# Values estimated by a neural network for possibly hypothetical materials (not first-principles results)

[ML-r²SCAN+rVV10] non-crystalline Si0.95La0.05O1.317N0.439 (remark: a learned potential made the glass): E-modulus = 104 GPa
[ML-r2SCAN meta-GGA] AsCuIn2Te2 (I-4m2, #119): high-frequency dielectric constant ε_∞ (r2SCAN) = 13.0
[ML-r²SCAN+rVV10] As3Au5Ge2 (P2_1, #4): bulk elastic modulus = 78 GPa
[ML-r²SCAN+rVV10] C10H12Cl2GeO6 (C2/c, #15): hole effective mass m_p* = 8.5 m0
[ML-r²SCAN with HSE06 band edges] Bi2Cs4FrMg2Sb (Cmc2_1, #36), Cs_i, defect formation energy minimized over growth conditions (remark: further charges may be stable): formation energy (E_F = E_g/2) = 0.50 eV
[ML-r2SCAN meta-GGA] Ga5Cr3O12 (P21/m), (11-2) surface: ionisation energy = 5.53 eV
[ML-r2SCAN meta-GGA] solid solution of niobium in molybdenum at a temperature of 550 K: grain boundary segregation free energy = -0.14 eV
[ML-HSE06 hybrid DFT] V2O5 (vanadia) (C2/m, #12), Al_V (remark: further charges may be stable): (0/+) charge transition level above the VBM = 1.46 eV
[ML-r2SCAN meta-GGA] HoW6Te8 (R-3), (01-12) surface: work function φ = 4.85 eV
[ML-HSE06 hybrid DFT] CdLiSe3Tl (Cm, #8): predicted E_g = 1.39 eV
[ML-r2SCAN meta-GGA] Ir6Rh9Sb2Sn (P-62m, #189): G-modulus = 99 GPa
[ML-r2SCAN meta-GGA] Pd3Sb2Ta2W3Zn23 (I4/mmm, #139): G-modulus = 61 GPa